Machine-learning estimates, not calculations

compound & theory & work of separation W$_{sep}$ [J/m^2] \\
\hline
film of Ni$_{2}$B(101) on NbB(010) & ML-estimated r2SCAN+rVV10 & 5.3 \\